Note: every value here is a machine-learned estimate of the named method's result; none was calculated or measured. Some random noise has been added.

We report the ML-predicted HSE06 binding energy for Hf substituting for Si in the first coordination shell of substitutional Zn on the Ge site in SiGe, ordered as zinc blende (the real alloy is random) (remark: all defects neutral) as 0.7 eV.
For a single Mn atom replacing Ge directly beside N on the Ge sublattice in SiGe (F-43m), the ML-predicted HSE06 neutral-pair binding energy is 2.01 eV.
For the full dissociation energy (cost of separating the cluster into a vacancy and individual dopants, all neutral) for a cluster of two In and one Sn substituted next to a vacancy in Ge (Fd-3m), the ML-predicted HSE06 value is about 2.9 eV.
The value we adopt for the ML-predicted HSE06 neutral-pair binding energy of one vanadium atom in place of a host Si atom and the Na_Ge substitutional defect side by side in SiGe, ordered as zinc blende (the real alloy is random) is 3.1 eV.
In the ML-predicted HSE06 description of a complex of interstitial Sc and Pd at a site normally held by Si at nearest-neighbour separation in Si, the binding energy (drop in energy from two distant neutral defects to one neutral pair) is 2.1 eV.
